{"compound": "V13S27", "space_group": "P2_1, No. 4", "method": "ML-r²SCAN+rVV10", "net magnetic moment μ [μ_B/atom]": 0.23}
{"compound": "Sc4Ba4O11", "space_group": "Cmmm, No. 65", "method": "ML-r²SCAN+U", "mean phonon frequency [cm-1]": 283}
{"compound": "ScK2SbS4", "space_group": "Imma, No. 74", "method": "ML-r²SCAN + SOC", "spin-orbit-induced spin splitting in the valence band [meV]": 0.0}
{"compound": "Zn2Fe2Mg", "space_group": "P4/mbm, No. 127", "method": "ML-r²SCAN", "RMS Fermi velocity [×10⁵ m/s]": 4.1}
{"compound": "Pt12InZnV2", "space_group": "P1, No. 1", "method": "ML-r²SCAN", "bare Drude plasma energy [eV]": 2.9}
{"compound": "AgCs2I3", "space_group": "P3_121, No. 152", "method": "ML-HSE", "predicted band gap with SOC [eV]": 3.7}
{"compound": "IrYTe", "space_group": "P6_3/mmc, No. 194", "method": "ML-r²SCAN", "real part of the dielectric constant at a wavelength of 633 nm": 8}
{"compound": "MgSr6Ge", "space_group": "Pm-3, No. 200", "method": "ML-r²SCAN", "elastic stiffness constant C44 [GPa]": 11}
{"compound": "Al8Pt6PbTe20", "space_group": "P1, No. 1", "method": "ML-r²SCAN+rVV10", "cohesive energy of the solid [eV per atom]": 3.9}
{"compound": "Sr3Te2S (010)", "space_group": "Cc, No. 9", "method": "ML-r²SCAN+rVV10", "tensile surface stress τ averaged over in-plane directions [N/m]": 0.2}
{"compound": "Cr5S", "space_group": "C2/m", "method": "ML-r²SCAN", "ε2 at 5 eV excluding the intraband (Drude) term": 10}
{"compound": "BiSnCo2", "space_group": "Pmmn, No. 59", "method": "ML-r²SCAN", "smallest principal plasma frequency [eV]": 3.1}